Estimated by a model fitted to DFT

formula; symmetry; case; method; remark; result
bixbyite Y2O3; -; B at an Y site paired with Hf on the Y site; estimated HSE06; shallow levels aren't counted; thermodynamic charge transition level (+3/+2) from the valence band 0.38 eV
zinc-blende GaAs; -; complex of the B-on-Ga substitution and the N interstitial at nearest-neighbour separation; ML-HSE06; shallow levels aren't counted; ε(+1/0) − E_V 0.25 eV
wurtzite GaN; -; substitutional As on the Ga sublattice paired with interstitial Na; ML-HSE06; -; binding energy (attraction positive) for As_Ga(+2) + Na_i(+1) → As_Ga–Na_i(+3) -0.95 eV
zinc-blende AlAs; F-43m; C_Al-Ge_Al complex; estimated HSE06; -; neutral complex dissociation energy 0.99 eV
3C-SiC; -; 1NN complex of the Fe interstitial with C at a site normally held by Si; ML-HSE06; -; binding energy of the pair in charge state +2 1.87 eV
germanium; -; C on the Ge sublattice next to a single Cl atom replacing Ge; ML-estimated HSE06; -; stabilization energy of the pair in C_Ge(0) + Cl_Ge(+2) → C_Ge–Cl_Ge(+2) 0.72 eV
monoclinic ZrO2; -; S on O's site next to Ti on Zr's site; ML-estimated HSE06; shallow levels aren't counted; transition level above valence band (0/-1) 3.76 eV
quartz-type GeO2; -; interstitial Cu atom with charge 0; ML-HSE06; -; long-range migration barrier 0.26 eV
β-Ga2O3; C2/m; S on O's site next to Te on O's site; ML-estimated HSE06; -; binding energy of the 0 complex 0.2 eV
InP; -; +1 state of K interstitial, zinc-blende; ML-r2SCAN; -; long-range migration barrier 1.17 eV
θ-Al2O3; -; nearest-neighbor pair of N replacing an O atom and a Ca atom occupying an Al site; ML-estimated HSE06; -; charge-conserving binding energy for Ca_Al(0) + N_O(+2) → Ca_Al–N_O(+2) 2.56 eV
wurtzite AlN; P63mc; Se_N substitution paired with Zr in place of one Al atom; ML-predicted HSE06; -; binding energy (positive if they attract) (Se_N(+1) + Zr_Al(-1) → Se_N–Zr_Al(0)) 1.36 eV